Surrogate-model predictions

Formula  Theory  Remark  Result
cubic TiRu(110) on top of cubic RhSi(100)  ML-predicted r2SCAN+rVV10  -  work of separation per unit area 4.1 J/m^2
cubic ScPt(110) on top of orthorhombic BaZnOS(110)  ML-predicted r2SCAN+rVV10  this method failed a lab check: work of separation  work of separation per unit area 2.03 J/m^2
P6422 TaSi2(10-11) on Pnma SrCaSi(001)  ML-predicted r2SCAN+rVV10  this method failed a lab check: work of separation  work of separation per unit area 1.99 J/m^2
cubic BaSnO3(110) on top of cubic CsF(100)  ML-predicted r2SCAN+rVV10  -  work of separation per unit area 0.5 J/m^2
monoclinic Ti8Se3(001) on top of antifluorite Rh2P(110)  ML-predicted r2SCAN+rVV10  -  work of separation per unit area 3.29 J/m^2
P4/nmm BaHCl(001) on P6222 CrSi2(10-10)  ML-predicted r2SCAN+rVV10  -  work of separation per unit area 0.73 J/m^2
cubic LaNi2(111) on top of cubic perovskite SrMnO3(111)  ML-predicted r2SCAN+rVV10  this method failed a lab check: work of separation  work of separation per unit area 3.54 J/m^2
Mo(110)–WC-terminated W2C(110) (ζ-Fe2N structure) interface  ML-predicted r2SCAN+rVV10  this method has passed no lab check, and failed one on pairs that react  interface separation energy 5.2 J/m^2
tetragonal MgH2(110) on top of proustite Ag3AsS3(11-20)  ML-predicted r2SCAN+rVV10  -  work of separation per unit area 0.96 J/m^2
body-centered cubic Mo(100) on top of rhombohedral NaScO2(0001)  ML-predicted r2SCAN+rVV10  this method failed a lab check: work of separation  work of separation per unit area 0.49 J/m^2
rhombohedral RbSmSe2(0001) on top of palmierite-type Sr3V2O8(01-12)  ML-predicted r2SCAN+rVV10  -  work of separation per unit area 0.42 J/m^2
chalcopyrite MgGeP2(101) on top of chalcopyrite MgGeAs2(001)  ML-predicted r2SCAN+rVV10  -  work of separation per unit area 1.44 J/m^2
trigonal GeO2(10-10) on top of trigonal Ge2Sb2Te5(0001)  ML-predicted r2SCAN+rVV10  -  work of separation per unit area 0.74 J/m^2
cubic YIr2(100) on top of rhombohedral TlBiS2(10-14)  ML-predicted r2SCAN+rVV10  this method failed a lab check: work of separation  work of separation per unit area 1.95 J/m^2
orthorhombic ZrTe5(010) on top of tetragonal CuAu(110)  ML-predicted r2SCAN+rVV10  -  work of separation per unit area 0.86 J/m^2
NaCl-type ThP(100) on top of tetragonal ZnSnAs2(100)  ML-predicted r2SCAN+rVV10  this method failed a lab check: work of separation  work of separation per unit area 1.43 J/m^2